Surrogate-model predictions

- Cu2CdSiS4 (110) with a TbPO4 (110) overlayer: ML-predicted r²SCAN+rVV10 work of separation 0.59 J/m²
- SrAgP (10-10) with a cubic GaN (110) overlayer: ML-predicted r²SCAN+rVV10 work of separation 1.09 J/m²
- SrCaSi (001) with an Au (100) overlayer: ML-predicted r²SCAN+rVV10 (remark: this method failed a lab check: work of separation) work of separation 2.3 J/m²
- cubic LaAlO3 (110) with a V3B4 (001) overlayer: ML-predicted r²SCAN+rVV10 (remark: this method failed a lab check: work of separation) work of separation 2.2 J/m²
- Nb6C5 (110) with a Cu (110) overlayer: ML-predicted r²SCAN+rVV10 work of separation 3.66 J/m²
- LaRhO3 (100) with a KMgH3 (110) overlayer: ML-predicted r²SCAN+rVV10 work of separation 3.02 J/m²
- LuRh2 (100) with a PtGe (001) overlayer: ML-predicted r²SCAN+rVV10 work of separation 3.2 J/m²
- SrS (100) with a BaMgF4 (010) overlayer: ML-predicted r²SCAN+rVV10 work of separation 0.78 J/m²
- SiB3 (100) with a BaPd (010) overlayer: ML-predicted r²SCAN+rVV10 (remark: this method failed a lab check: work of separation) work of separation 2.25 J/m²
- R-3m LaSb5O12(10-14) on Cmc21 BaMgF4(010): ML-predicted r²SCAN+rVV10 work of separation 0.41 J/m²
- cubic TaN (100) with a LuMg (111) overlayer: ML-predicted r²SCAN+rVV10 work of separation 2.4 J/m²
- RbLaO2 (10-14) with a Cu3NbS4 (100) overlayer: ML-predicted r²SCAN+rVV10 work of separation 1.09 J/m²
- trigonal La2O3 (0001) with an Y2C (0001) overlayer: ML-predicted r²SCAN+rVV10 (remark: this method failed a lab check: work of separation) work of separation 1.25 J/m²
- LaInO3 (110) with a monoclinic MoO2 (10-1) overlayer: ML-predicted r²SCAN+rVV10 (remark: this method failed a lab check: work of separation) work of separation 1.3 J/m²
- PtSe2 (0001) with a HfIr3 (100) overlayer: ML-predicted r²SCAN+rVV10 work of separation 2.12 J/m²
- CdCN2 (01-12) with a Cr (110) overlayer: ML-predicted r²SCAN+rVV10 (remark: this method failed a lab check: work of separation) work of separation 2.07 J/m²
- YSF (0001) with a Ti2AlN (0001) overlayer: ML-predicted r²SCAN+rVV10 (remark: this method failed a lab check: work of separation) work of separation 1.44 J/m²
- Be (0001) deposited on NbSi2 (11−21) (C40 type): ML-predicted r²SCAN+rVV10 (remark: this method has passed no lab check, and failed one on pairs that react) work of separation 2.91 J/m²
- GeAsSe (001) with a SnTe (100) overlayer: ML-predicted r²SCAN+rVV10 work of separation 0.28 J/m²
- LaGa2 (0001) with a FePt (101) overlayer: ML-predicted r²SCAN+rVV10 work of separation 2.99 J/m²
- Dy2O2Te (103) with a TaIr3 (110) overlayer: ML-predicted r²SCAN+rVV10 (remark: this method failed a lab check: work of separation) work of separation 2.22 J/m²
- InPO4 (011) with a CuBSe2 (101) overlayer: ML-predicted r²SCAN+rVV10 work of separation 0.78 J/m²
- GaF3 (01-12) with a Si (110) overlayer: ML-predicted r²SCAN+rVV10 work of separation 1.28 J/m²
- C2/m TaSb2(10-1) on Fm-3m ThN(100): ML-predicted r²SCAN+rVV10 work of separation 1.68 J/m²
- TiO2 (101) (P42/mnm) with a LaRh2 (111) overlayer: ML-predicted r²SCAN+rVV10 (remark: this method failed a lab check: work of separation) work of separation 2 J/m²
- FeSe2 (101) with a Ba2Nb5O9 (001) overlayer: ML-predicted r²SCAN+rVV10 (remark: this method failed a lab check: work of separation) work of separation 1.25 J/m²
- hexagonal BN (0001) with a cubic La (111) overlayer: ML-predicted r²SCAN+rVV10 (remark: this method failed a lab check: work of separation) work of separation 0.39 J/m²
- Ir (110) with a CrB (010) overlayer: ML-predicted r²SCAN+rVV10 work of separation 5.39 J/m²
- Fm-3m Cs2TeBr6(111) on Fm-3m K2PdCl6(111): ML-predicted r²SCAN+rVV10 work of separation 0.22 J/m²
- SrSnO3 (010) with a Ba2ZrO4 (001) overlayer: ML-predicted r²SCAN+rVV10 work of separation 2.8 J/m²
- ErAuSn (110) with an Y2C (0001) overlayer: ML-predicted r²SCAN+rVV10 (remark: this method failed a lab check: work of separation) work of separation 2.41 J/m²
- LiF (100) with a Pt2Si3 (10-10) overlayer: ML-predicted r²SCAN+rVV10 (remark: this method failed a lab check: work of separation) work of separation 0.36 J/m²